Formula; Functional; Remark; ΦBn [eV]
Fm-3m TiN(100) on P-3m1 AgScSe2(10-10); ML-r2SCAN+rVV10 with HSE06 band edges; this method failed a lab check; 0.38
P-3m1 Ni2In3(01-11)/P4/nmm BiOBr(001) stack; ML-r2SCAN+rVV10 with HSE06 band edges; this method failed a lab check; -0.51
P-31c Ti3O(10-10)/I-42m Zr3GeO8(101) stack; ML-r2SCAN+rVV10 with HSE06 band edges; this method failed a lab check; 1.05
Fm-3m LaBi(100)/P42/nmc ZrO2(001) stack, coincidence cell 2; ML-r2SCAN+rVV10 with HSE06 band edges; this method failed a lab check; 0.93
P6222 NbSi2(0001)/P4/nmm AgLaOS(102) stack; ML-r2SCAN+rVV10 with HSE06 band edges; this method failed a lab check; 0.64
Fm-3m Pt(110)/Pbcm PbO(100) stack; ML-r2SCAN+rVV10 with HSE06 band edges; this method failed a lab check; 0.98
P63/mmc Mg(0001)/Fm-3m LaN(100) stack; ML-r2SCAN+rVV10 with HSE06 band edges; this method failed a lab check; -0.46
I4/mmm In(110)/4H SiC(11-20) stack; ML-r2SCAN+rVV10 with HSE06 band edges; this method failed a lab check; 1.59
Fm-3m Co2FeAl(111)/I4/mmm Ca4As2O(001) stack; ML-r2SCAN+rVV10 with HSE06 band edges; this method failed a lab check; 0.39
Fm-3m LaSb(100) on Pnma Ca2SiO4(100); ML-r2SCAN+rVV10 with HSE06 band edges; this method failed a lab check; 2.08
P4/mmm NbIr(100)/Fm-3m Na2O(111) stack; ML-r2SCAN+rVV10 with HSE06 band edges; this method failed a lab check; 0.57
Fm-3m YP(100)/Ibam Na3AgO2(110) stack; ML-r2SCAN+rVV10 with HSE06 band edges; this method failed a lab check; 0.64
P63/mmc NiSb(10-11)/P63/mmc LaSeF(10-10) stack; ML-r2SCAN+rVV10 with HSE06 band edges; this method failed a lab check; 0.71
Fd-3m LaPt2(100)/R-3m LaCuO2(01-12) stack; ML-r2SCAN+rVV10 with HSE06 band edges; this method failed a lab check; 1.26
Pnma Cr3C2(001) on F-43m BP(110); ML-r2SCAN+rVV10 with HSE06 band edges; this method failed a lab check; 1.15
C2/m TiO(20-1) on Pnma Sb2Se3(100); ML-r2SCAN+rVV10 with HSE06 band edges; this method failed a lab check; 0.34
Cmcm CrB(010)/Pnnm CaBr2(010) stack; ML-r2SCAN+rVV10 with HSE06 band edges; this method failed a lab check; 2.35
Pm-3m RuAl(100) on Fm-3m MgSe(100); ML-r2SCAN+rVV10 with HSE06 band edges; this method failed a lab check; 0.39
P-6m2 TaN(10-11)/P-31m CaSb2O6(10-11) stack, coincidence cell 4; ML-r2SCAN+rVV10 with HSE06 band edges; this method failed a lab check; 0.34
P-6m2 ZrTe(11-20)/P63/mmc MoTe2(0001) stack; ML-r2SCAN+rVV10 with HSE06 band edges; this method failed a lab check; 0.27
Fm-3m Pb(110)/I4/mmm Bi2O2S(103) stack; ML-r2SCAN+rVV10 with HSE06 band edges; this method failed a lab check; -0.45
Pm-3m HoHg(110) on P43212 Y2Ge2O7(001); ML-r2SCAN+rVV10 with HSE06 band edges; "this method failed a lab check; 4f levels left out"; 0.72
Fm-3m Cu(111)/Fm-3m PbTe(111) stack; ML-r2SCAN+rVV10 with HSE06 band edges; this method failed a lab check; -0.31
I4/mmm In(110)/Pnma YAlO3(001) stack; ML-r2SCAN+rVV10 with HSE06 band edges; this method failed a lab check; 3.49